ML estimates (not first-principles results).

* orthorhombic Gd$_{2}$RuO$_{5}$(O$_{2}$) in Pmc2$_{1}$, orthorhombic: ML-r2SCAN+rVV10 density 6.53 g/cm³
* orthorhombic Ge$_{2}$Si$_{5}$ in C222, orthorhombic: ML-r2SCAN density 3.20 g/cm³
* tetragonal Ba$_{2}$Sc$_{8}$In$_{2}$Ti$_{2}$O$_{3}$ in I4/mmm, tetragonal: ML-r2SCAN density 4.51 g/cm³
* rhombohedral In$_{3}$NbCu$_{8}$ in R3m, rhombohedral: ML-r2SCAN density 9.1 g/cm³
* monoclinic Ba$_{2}$Y$_{2}$MgIn$_{2}$N$_{6}$ in P2$_{1}$, monoclinic: ML-r2SCAN+rVV10 density 5.86 g/cm³
* tetragonal Ba$_{3}$ZrOH$_{6}$ in P4/mbm, tetragonal: ML-r2SCAN density 4.70 g/cm³
* orthorhombic SrNb$_{2}$Te$_{4}$ in Pbcm, orthorhombic: ML-r2SCAN density 6.38 g/cm³
* orthorhombic TeSc$_{5}$ in Cmmm, orthorhombic: ML-r2SCAN density 4.04 g/cm³
* rhombohedral Rb$_{12}$PuO$_{7}$ in R$\bar{3}$, rhombohedral: ML-r2SCAN+rVV10 density 3.12 g/cm³
* tetragonal Hf$_{5}$O$_{4}$ in I4/m, tetragonal: ML-vdW-DF-cx density 13.2 g/cm³
* AgNi3P3 in P63/mcm: ML-r2SCAN+rVV10 density 6.68 g/cm³
* K2SI2Cl4 in I4/m: ML-r2SCAN+rVV10 density 3.11 g/cm³
* Er3Zn4Si4 in Immm: ML-r2SCAN density 7.45 g/cm³
* triclinic ScSn$_{3}$Bi$_{5}$ in P1, triclinic: ML-r2SCAN+rVV10 density 8.63 g/cm³
* tetragonal HfRh$_{2}$Se in P4/mmm, tetragonal: ML-r2SCAN density 11.2 g/cm³
* orthorhombic neodymium phosphate in Cmcm, orthorhombic: ML-r2SCAN density 4.73 g/cm³